Estimated by a model fitted to DFT

At the ML-predicted r²SCAN+rVV10 level, a C15 MgCu₂(111)/hexagonal Ta₂AlC(0001) stack shows a work of separation of 4.3 J/m².
At the ML-predicted r²SCAN+rVV10 level, P63/mmc Zn(10-10) on Pnma Ni2Si(001) shows a work of separation of 3 J/m².
According to ML-predicted r²SCAN+rVV10, F-43m CuI(110) on I-43d Bi4Ge3O12(110) has a work of separation of 0.4 J/m².
At the ML-predicted r²SCAN+rVV10 level, Ba(110) on Si3N4(0001) (β-silicon nitride structure) (remark: this method failed its lab check) shows a work of separation of 2.1 J/m².
At the ML-predicted r²SCAN+rVV10 level, a cubic NiAl(110)/tetragonal ZrAl₃(101) stack shows a work of separation of 2.9 J/m².
At the ML-predicted r²SCAN+rVV10 level, Fm-3m Pt(110) on Pm-3m Ni3Si(110) shows a work of separation of 5 J/m².
At the ML-predicted r²SCAN+rVV10 level, I4/mmm Pt2Si(112) on Fd-3m Fe3O4(100) shows a work of separation of 1.8 J/m².
According to ML-predicted r²SCAN+rVV10, a tetragonal MgH₂(100)/tetragonal CuInSe₂(101) stack has a work of separation of 0.6 J/m².
At the ML-predicted r²SCAN+rVV10 level, a tetragonal GeO₂(100)/rhombohedral Ca₂PI(101̄4) stack shows a work of separation of 1 J/m².
At the ML-predicted r²SCAN+rVV10 level, a tetragonal TiH₂(101)/tetragonal TaMoN(001) stack shows a work of separation of 1.5 J/m².
At the ML-predicted r²SCAN+rVV10 level, P63/mmc Os(0001) on I4/mcm Zr2Ni(101) shows a work of separation of 4.7 J/m².
According to ML-predicted r²SCAN+rVV10, a cubic ScAl₃(111)/cubic Laves phase PrPt₂(111) stack has a work of separation of 3.5 J/m².
According to ML-predicted r²SCAN+rVV10, a cubic Fe₄N(110)/orthorhombic NiSi(001) stack has a work of separation of 3.7 J/m².
According to ML-predicted r²SCAN+rVV10, Cmmm BiTi8O7(010) on P6/mmm BaAg5(10-10) has a work of separation of 1.4 J/m².
According to ML-predicted r²SCAN+rVV10, a tetragonal NbP(103)/rhombohedral RbTmS₂(101̄4) stack (remark: this method failed a lab check: work of separation) has a work of separation of 0.7 J/m².
According to ML-predicted r²SCAN+rVV10, a rock-salt KF(100)/cubic ZnGa₂O₄(100) stack has a work of separation of 0.5 J/m².
According to ML-predicted r²SCAN+rVV10, Fm-3m HoTe(100) on Pbcm CaNb2O4(100) (remark: this method failed a lab check: work of separation) has a work of separation of 1.1 J/m².
According to ML-predicted r²SCAN+rVV10, a L21 Co₂FeAl(110)/fcc Ag(110) stack has a work of separation of 2.7 J/m².
At the ML-predicted r²SCAN+rVV10 level, Fdd2 Sr3As4(010) on R-3m CuGaO2(01-12) shows a work of separation of 0.8 J/m².
At the ML-predicted r²SCAN+rVV10 level, an orthorhombic LaRh(010)/rhombohedral Ni₃S₂(011̄2) stack shows a work of separation of 2.5 J/m².
At the ML-predicted r²SCAN+rVV10 level, a hexagonal Ti₂AlC(0001)/orthorhombic Si₂N₂O(110) stack (remark: this method failed a lab check: work of separation) shows a work of separation of 3.2 J/m².
According to ML-predicted r²SCAN+rVV10, a rhombohedral Bi(0001)/rhombohedral In₆WO₁₂(0001) stack (remark: this method failed a lab check: work of separation) has a work of separation of 0.5 J/m².
At the ML-predicted r²SCAN+rVV10 level, a fcc Rh(111)/cubic CdTe(111)B stack (remark: this method failed a lab check: work of separation) shows a work of separation of 2.1 J/m².
At the ML-predicted r²SCAN+rVV10 level, an orthorhombic PtO₂(110)/rhombohedral LaCuO₂(011̄2) stack shows a work of separation of 1.8 J/m².
At the ML-predicted r²SCAN+rVV10 level, P63/mmc La(0001) on P21/c MoO2(010) shows a work of separation of 3 J/m².
At the ML-predicted r²SCAN+rVV10 level, Fm-3m Pd(100) on Im-3m Ra(100) shows a work of separation of 2.5 J/m².
At the ML-predicted r²SCAN+rVV10 level, a cubic Y₃Al₅O₁₂(110)/rhombohedral Ba₂BiSbO₆(112̄0) stack shows a work of separation of 1.7 J/m².
At the ML-predicted r²SCAN+rVV10 level, I-42d AgGaSe2(101) on C2/m Ga2O3(100) shows a work of separation of 0.4 J/m².
At the ML-predicted r²SCAN+rVV10 level, a tetragonal BiOCl(001)/orthorhombic AlGaN₂(100) [wurtzite (11-20)] stack shows a work of separation of 0.4 J/m².
According to ML-predicted r²SCAN+rVV10, Fm-3m ZrN(100) on P63/mmc Tc(10-10) has a work of separation of 3.2 J/m².
According to ML-predicted r²SCAN+rVV10, P42/nmc HfO2(001) on Pnma Cd2GeAs4(001) has a work of separation of 0.7 J/m².
At the ML-predicted r²SCAN+rVV10 level, a tetragonal Sn(100)/bcc K(111) stack shows a work of separation of 0.7 J/m².